Regarding Nb0.4Ti0.6C0.91, its ML-estimated incompressibility is 396 GPa.